Rb3Tb3Cu2NiS9 [P3m1, #156] | ML-r2SCAN (remark: 4f levels left out) | predicted E_gap: 0.00 eV